These calculated values have been blurred a little, so none is exact

approximate HSE06 hybrid DFT predicts that Cl on O's site next to F on O's site in α-Al2O3 (R-3c) (remark: a lower state of Cl_O–F_O(+3) may be missing) has a pairing energy for p-type limit, EF = Ev (energy cost of separating the pair) of 0.17 eV.
approximate r2SCAN meta-GGA predicts that Br migration by the interstitial mechanism in GaAs (F-43m) (zinc-blende, charge -1) has a ΔEm for 3D migration of 0.99 eV.
approximate HSE06 hybrid DFT gives a vacancy–vacancy defect pair (V_{Zn}–V_{Zn}) in cubic zinc telluride (remark: the host may rearrange around v_Zn–v_Zn(0); v_Zn–v_Zn can rearrange into a lower defect) an E(0/-2) - E_VBM of 0.62 eV.
approximate HSE06 hybrid DFT gives an O–H defect pair (O_{i}–H_{i}) in monoclinic hafnia (P2_1/c) an E(-1/-3) - E_VBM of 4.59 eV.
approximate HSE06 hybrid DFT gives a Cd–B defect pair (Cd_{Ga}–B_{Ga}) in hexagonal gallium(III) nitride a pairing energy for (B_{Ga}–Cd_{Ga})′ from B_{Ga}× + Cd_{Ga}′ (energy cost of separating the pair) of 0.35 eV.
approximate HSE06 hybrid DFT predicts that a Sc–Li defect pair (Sc_{Al}–Li_{Al}) in wurtzite aluminum nitride (P6_3mc) has a pairing energy for (Li_{Al}–Sc_{Al})• from Li_{Al}• + Sc_{Al}× (energy cost of separating the pair) of -0.39 eV.
approximate r2SCAN meta-GGA gives Hf migration by the interstitial mechanism in Si2N2O (Cmc21) (orthorhombic, charge +2, unpaired electrons: 2) a [0 0 1] migration barrier of 1.61 eV.
approximate HSE06 hybrid DFT gives a Si–O defect pair (Si_{C}–O_{C}) in 4H-silicon carbide a pairing energy for (O_{C}–Si_{C})× from O_{C}× + Si_{C}× (energy cost of separating the pair) of 2.17 eV.
approximate HSE06 hybrid DFT gives As on Si's site next to N on O's site in α-quartz SiO2 (P3221) an E_CBM - E(+1/0) of 5.46 eV.
approximate r2SCAN meta-GGA gives Pd_{i} migration in hexagonal lanthana (charge state 0) an Em in the (0 0 1) plane of 0.51 eV.
approximate r2SCAN meta-GGA gives Zn-vacancy-assisted migration of Zn-site Mg in wurtzite zinc(II) oxide (charge state -2) an Em in the (0 0 1) plane of 0.97 eV.
approximate r2SCAN meta-GGA gives Sn_{i} migration in anatase titania (charge state +4) (remark: In r2SCAN a form with the displaced host atom further from the guest, or the host further rearranged, lies up to 0.2 eV below the lowest compact form) a ΔEm for 3D migration of 1.14 eV.
approximate r2SCAN meta-GGA gives Mg_{i} migration in zincblende gallium antimonide (charge state +2) a ΔEm for 3D migration of 0.71 eV.
approximate HSE06 hybrid DFT predicts that a N–Ga defect pair (N_{O}–Ga_{Hf}) in ordered Hf0.5Zr0.5O2 (Pc) (chemically ordered alloy) (remark: Ga_Hf–N_O(-4) can rearrange into a lower defect; some electrons of Ga_Hf–N_O(-4) may be the host's own; the host may rearrange around Ga_Hf–N_O(-4)) has an E(-2/-4) - E_VBM of 5.86 eV.
approximate HSE06 hybrid DFT gives a Si–Hf defect pair (Si_{Al}–Hf_{Al}) in rhombohedral perovskite LAO a pairing energy for p-type limit, EF = Ev (energy cost of separating the pair) of -0.29 eV.
approximate HSE06 hybrid DFT predicts that a vacancy–N defect pair (V_{O}–N_{O}) in cuprite copper(I) oxide has a pairing energy for neutral defects (energy cost of separating the pair) of -0.45 eV.
approximate HSE06 hybrid DFT gives Y on Zr's site next to a vacancy of O in monoclinic ZrO2 (P21/c) a pairing energy for (Y_{Zr}–V_{O})• from Y_{Zr}′ + V_{O}•• (energy cost of separating the pair) of 0.27 eV.
approximate HSE06 hybrid DFT gives a S–Ge defect pair (S_{C}–Ge_{C}) in carbon (C) (Fd-3m) a pairing energy for (Ge_{C}–S_{C})× from Ge_{C}× + S_{C}× (energy cost of separating the pair) of -0.18 eV.
approximate HSE06 hybrid DFT gives a Hf–F defect pair (Hf_{Ge}–F_{O}) in α-quartz germania (P3_121) a pairing energy for neutral defects (energy cost of separating the pair) of 0.33 eV.
approximate HSE06 hybrid DFT gives a Zn–Zn defect pair (Zn_{Ga}–Zn_{Ga}) in β-gallium(III) oxide an E(0/-1) - E_VBM of 0.93 eV.
approximate r2SCAN meta-GGA predicts that Ta_{i} migration in zincblende cadmium telluride (charge state +2, unpaired electrons: 3) (remark: The search reached its limit of time before it had tried every likely hop, so a lower path is likelier than usual; If the spin changes on the way, to 1 unpaired electrons, the barrier in r2SCAN could be as low as 0.87 eV) has a ΔEm for 3D migration of 1.46 eV.
approximate HSE06 hybrid DFT gives B on Si's site next to Mg on Si's site in beta-Si3N4 (P63/m) an E(0/-2) - E_VBM of 0.57 eV.
approximate HSE06 hybrid DFT predicts that H_{i} migration in bulk 2H-tungsten disulphide (charge state -1) (remark: r2SCAN's barrier changed by -0.10 eV from the smaller supercell to the larger, so it may not be converged in the cell's size) has an Em in the (0 0 1) plane of 0.35 eV.
approximate r2SCAN meta-GGA predicts that Ga_{i} migration in rutile stannic oxide (charge state +3) has a [0 0 1] migration barrier of 0.37 eV.